Estimates, from a fitted model

# ML-estimated energy gap [eV]; ML-estimated heat conductivity [W/(m K)]; ML-estimated Debye characteristic temperature [K]; ML-estimated relative permittivity
Zr0.12Ti0.88S3 is 1.08, 3.1, 329, 13
K4Mn6ZnS9 is 2.55, 1.6, 254, 11
MgSn2C8N8 is 4.60, 2.6, 232, 6.3
CsGe4.5Si0.5BO12 is 5.12, 2.3, 444, 7.6
Gd0.02La1.98O3 is 5.51, 3.0, 346, 22
CsGd0.99Eu0.01ZnTe3 is 2.09, 0.77, 144, 12
Sr3AsN is 1.21, 1.9, 307, 30
La2Se0.95S0.05OF2 is 3.48, 3.3, 320, 15
Er0.5Tm1.5Ge2O7 is 5.28, 3.1, 434, 11
YGdO3 is 5.80, 2.9, 438, 20
CaLa2W3O10 is 0.76, 2.7, 407, 21
K1.98Rb0.02Se is 1.86, 2.8, 195, 5.7
RbSiB3O7 is 7.32, 3.2, 545, 5.4
La0.8Gd0.2H2.9 is 2.00, 3.1, 388, 22
CsHo3S5 is 2.55, 1.5, 246, 13
ZnSc2S3.2Se0.8 (No. 227) is 1.87, 2.8, 342, 14
I3NiRb (P63/mmc) is 1.48, 0.66, 119, 7.2
P2S3 is 3.11, 2.9, 226, 7.4
YbP0.1V0.9O4 is 3.79, 3.7, 428, 13
LiSc2AgSe4 is 1.48, 1.3, 241, 18
SiN4O4 is 4.65, 4.5, 294, 3.5
Rb0.3Na2.7SbS4 is 2.81, 1.0, 214, 10
K2PdBr2.22Cl1.78 (No. 123) is 1.72, 1.1, 163, 5.3
Al0.61Ga0.39P is 2.40, 28, 476, 10
Na2SiSe3 (No. 12) is 2.85, 1.0, 196, 9
Ba2BiSbSe5 (No. 4) is 1.10, 0.45, 189, 51
Rb2TeF6 is 5.00, 0.8, 190, 7.2
CaCuBr4 is 2.27, 1.2, 156, 6.8
In12Ge3Bi2PbSe25 is 1.36, 0.53, 178, 21
Na3Ca3GaAs4 is 1.34, 1.6, 283, 14
Zn0.99Ga0.01Sb0.07Te0.93 is 1.98, 5.4, 226, 11
NaIn0.83Fe0.17O2 (No. 166) is 2.78, 3.8, 443, 12